1. ScAuSn(110) (F-43m) with an InGaAs2(100) (P-4m2) [zincblende (110)] overlayer: ML-r2SCAN+rVV10 with HSE06 band edges band offset VBM(film) − VBM(substrate) -0.86 eV
2. VPt2 in contact with InGaP2(001): ML-r2SCAN with HSE06 band edges (remark: this method failed a lab check) Schottky barrier Φn 0.85 eV